formula  functional  remark  electron barrier [eV]
Zr<sub>3</sub>Ir/ZnTe(001) interface  ML-r²SCAN with HSE06 band edges  this method failed a lab check  1.13
YB12 on 6H-SiC(000-1)  ML-r²SCAN with HSE06 band edges  this method failed a lab check  1.77